ML-HSE06 predicts that Ag₂Mg₃S₆Si [C2] has a predicted band gap of 3.16 eV.

ML-r2SCAN predicts that melt-quenched amorphous P₀.₄₃Ba₀.₃₄Si₀.₁₃Al₀.₁O₁.₈₂₅ (remark: a learned potential made the glass) has a static dielectric constant of 8.3.

ML-r²SCAN+rVV10 with HSE06 band edges gives the BiOCl(001) (P4/nmm)/TbN(100) (Fm3̄m) heterojunction (remark: 4f levels left out) a valence offset (film less substrate) of -3.55 eV.

ML-HSE06 predicts that AgBr₂Li [P6₃mc] has a predicted band gap of 3.65 eV.

ML-r²SCAN+rVV10 predicts that Ru(0001) on Ti2N(111) (anti-rutile structure) (remark: this method failed a lab check) has a work of separation of 4.12 J/m².

ML-r²SCAN+rVV10 predicts that As₃PTe₆ [R3m] has a bulk modulus of 33.4 GPa.

ML-r²SCAN+rVV10 with HSE06 band edges predicts that the TiN(001)/HfO₂(001) (tetragonal zirconia type) interface has an electron barrier of 1.25 eV.

ML-r²SCAN+rVV10 gives Cl₆PuU [P1] a mean electron mass of 12.4 m_e.

ML-r²SCAN+rVV10 predicts that Cr(110) on Pt-ended PtCoO2(0001) (delafossite structure) (remark: this method failed a lab check) has a work of separation of 5.97 J/m².

ML-r²SCAN+rVV10 with HSE06 band edges gives a Si_{In} center in AlIn₂Sb₃ [I4̄m2] (under the most favorable growth conditions for the defect) (remark: further charges may be stable) a formation energy with Fermi level in mid gap of 0.74 eV.

ML-r²SCAN+rVV10 gives Br₆CsGdNa₂ [R3] a hole mass of 7.4 m_e.

ML-r²SCAN with hybrid band edges predicts that amorphous B0.7Ba0.3O1.35 on 3C-SiC (remark: a learned potential made the glass; this method failed a lab check) has an electron barrier of 3.26 eV.